Bi2O2(N4O4) (space group C2/m), neutral O vacancy by ML-r2SCAN+rVV10 → net moment change per monovacancy (ΔM_vac) -0.001 μ_B
RuB4S2N4 (space group P3), neutral vacancy on the N sublattice by ML-r2SCAN → net moment change per monovacancy (ΔM_vac) 0.360 μ_B
TiSO (space group P2_1/m), neutral vacancy on the Ti sublattice by ML-r2SCAN+rVV10 → net moment change per monovacancy (ΔM_vac) 0.008 μ_B
Au2CdSiSe4 (space group I-42m), neutral vacancy on the Au sublattice by ML-r2SCAN+rVV10 → net moment change per monovacancy (ΔM_vac) 0.000 μ_B
Hf3Ga2GeP4O21 (space group C2), neutral vacancy on the O sublattice by ML-r2SCAN → net moment change per monovacancy (ΔM_vac) 0.002 μ_B
AgInS2 (space group I-42d), neutral Ag vacancy by ML-r2SCAN+rVV10 → net moment change per monovacancy (ΔM_vac) -0.003 μ_B
MgGe2ZnTe4 (space group I-4), neutral vacancy on the Te sublattice by ML-r2SCAN+rVV10 → net moment change per monovacancy (ΔM_vac) 0.001 μ_B
Sc3AgC (space group C2/c), neutral C vacancy by ML-r2SCAN → net moment change per monovacancy (ΔM_vac) 0.124 μ_B
YIn3N4 (space group Pbam), neutral vacancy on the N sublattice by ML-r2SCAN → net moment change per monovacancy (ΔM_vac) 0.004 μ_B
Li3Ir2Zn4 (space group P-3m1), neutral vacancy on the Li sublattice by ML-r2SCAN → net moment change per monovacancy (ΔM_vac) -0.002 μ_B
Ca15Al7Bi7N4 (space group C222), neutral vacancy on the Bi sublattice by ML-r2SCAN → net moment change per monovacancy (ΔM_vac) 0.003 μ_B
CuGePS (space group Pca2_1), neutral vacancy on the S sublattice by ML-r2SCAN → net moment change per monovacancy (ΔM_vac) 0.000 μ_B
SmMoS3 (space group P-31m), neutral vacancy on the Mo sublattice by ML-r2SCAN (remark: 4f moments left out) → net moment change per monovacancy (ΔM_vac) 0.009 μ_B
Pb2RuO4 (space group I4/mmm), neutral vacancy on the O sublattice by ML-r2SCAN → net moment change per monovacancy (ΔM_vac) 0.023 μ_B
Y5ZrC6 (space group C2/m), neutral vacancy on the C sublattice by ML-r2SCAN → net moment change per monovacancy (ΔM_vac) 0.009 μ_B
Na2Au2SeS (space group Amm2), neutral S vacancy by ML-r2SCAN → net moment change per monovacancy (ΔM_vac) -0.003 μ_B